ZrTiIr2Bi2 (101) (Pm)
functional: ML-RPBE
RPBE adsorption energy of S: -1.96 eV

TiPd6Sb (001) (P4/mmm)
functional: ML-BEEF-vdW, on RPBE's structures
ΔE_ads of O* (DFT, BEEF-vdW): 0.79 eV